These calculated values have been blurred a little, so none is exact.

Result for Sc on Ce's site next to a vacancy of O in ceria (CeO2) (Fm-3m), approximate hybrid DFT (HSE06) level, Eb (Sc_Ce^-1 + V_O^+2 → (Sc_Ce-V_O)^+1, > 0 is attractive): 0.90 eV.
Question: For a defect pair of a C dopant on an O site and a Ti dopant on an Al site in alpha-alumina, what is the Eb (C_O^+2 + Ti_Al^+1 → (C_O-Ti_Al)^+3, > 0 is attractive) in approximate PBE0? Answer: about -0.04 eV.
If you need the Eb (n-type limit, EF = Ec, > 0 is attractive) for Si on Sb's site next to Te on Sb's site in zinc-blende GaSb (F-43m), approximate hybrid DFT (HSE06) gives 0.89 eV.
Turning to La on Hf's site next to a vacancy of O in monoclinic HfO2 (P21/c), the approximate hybrid DFT (HSE06) Eb (La_Hf^-1 + V_O^+2 → (La_Hf-V_O)^+1, > 0 is attractive) amounts to about 0.6 eV.
The predicted Eb (p-type limit, EF = Ev, > 0 is attractive) for a defect pair of a C dopant on an As site and the As vacancy in c-boron arsenide (remark: C_As–v_As(0) can rearrange into a lower defect; v_As(+1) can rearrange into a lower defect), using approximate hybrid DFT (HSE06), is about 0.80 eV.
Applied to a defect pair of a Hf dopant on a Si site and an O interstitial in quartz (silica) (P3221), approximate DFT (r2SCAN) gives the Eb (Hf_Si^0 + O_i^-2 → (Hf_Si-O_i)^-2, > 0 is attractive) as 1.1 eV.
Applied to a defect pair of an As dopant on a Si site and a P dopant on a Si site in zinc-blende SiGe (chemically ordered alloy) (remark: As_Si–P_Si can rearrange into a lower defect; P_Si(+1) can rearrange into a lower defect), approximate hybrid DFT (HSE06) gives the Eb (As_Si^+1 + P_Si^+1 → (As_Si-P_Si)^+2, > 0 is attractive) as -0.05 eV.
Method: approximate hybrid DFT (HSE06); property: Eb (EF = Ev + Eg/2, > 0 is attractive); structure: a defect pair of a Re dopant on a W site and H in an interstitial position in tungstenite (tungsten disulfide) (P63/mmc) (remark: the donor level of Re_W is probably too deep); value: 0.38 eV.
The short answer is that the approximate hybrid DFT (HSE06) Eb (As_Ga^0 + In_Ga^0 → (As_Ga-In_Ga)^0, > 0 is attractive) for a defect pair of antisite As on the Ga sublattice and an In dopant on a Ga site in zinc-blende gallium arsenide is about 0.0 eV.
Here the Eb (C_N^0 + N_O^0 → (C_N-N_O)^0, > 0 is attractive) for a defect pair of a C dopant on a N site and antisite N on the O sublattice in orthorhombic disilicon dinitride oxide (Si2N2O) (Cmc21) is given by approximate DFT (r2SCAN) as -0.2 eV.
If approximate hybrid DFT (HSE06) is used for Ga on Zr's site next to Si on Zr's site in monoclinic ZrO2 (P21/c), the resulting Eb (Ga_Zr^0 + Si_Zr^0 → (Ga_Zr-Si_Zr)^0, > 0 is attractive) is about 1.47 eV.
Approximate hybrid DFT (HSE06) predicts the Eb (S_N^+1 + V_B^-1 → (S_N-V_B)^0, > 0 is attractive) for S on N's site next to a vacancy of B in BN (F-43m) (remark: S_N–v_B(0) has rearranged away from the named sites) to be about 3.97 eV.
For a defect pair of Al on a lattice site and Be on a lattice site in cubic diamond (carbon), the Eb (Al_C^0 + Be_C^+1 → (Al_C-Be_C)^+1, > 0 is attractive) at the approximate hybrid DFT (HSE06) level of theory is about 5.52 eV.
For a system consisting of a defect pair of a Re dopant on a W site and H in an interstitial position in 2H-tungsten disulfide (P63/mmc) (remark: the donor level of Re_W is probably too deep), the approximate hybrid DFT (HSE06) Eb (Re_W^0 + H_i^0 → (Re_W-H_i)^0, > 0 is attractive) is 1.40 eV.
Property: Eb (Si_Hf^+1 + Sr_Hf^0 → (Si_Hf-Sr_Hf)^+1, > 0 is attractive); system: Si on Hf's site next to Sr on Hf's site in monoclinic HfO2 (P21/c) (remark: the host may rearrange around Si_Hf–Sr_Hf(+1); a lower state of Si_Hf–Sr_Hf(+1) may be missing; the host may rearrange around Sr_Hf(0)); approximate hybrid DFT (HSE06) value: 1.30 eV.
Approximate hybrid DFT (HSE06) | a defect pair of the Ge vacancy and O in an interstitial position in zinc-blende SiGe (F-43m, chemically ordered alloy) (remark: v_Ge–O_i(-2) can rearrange into a lower defect; the host may rearrange around v_Ge–O_i(-2); v_Ge–O_i can rearrange into a lower defect; v_Ge(-2) can rearrange into a lower defect) | Eb (V_Ge^-2 + O_i^0 → (V_Ge-O_i)^-2, > 0 is attractive) | about 2.57 eV
The value we adopt for the approximate hybrid DFT (HSE06) Eb (n-type limit, EF = Ec, > 0 is attractive) of Be on B's site next to Mg on B's site in h-BN (P63/mmc) (remark: Be_B–Mg_B(-2) has rearranged away from the named sites) is about -0.2 eV.
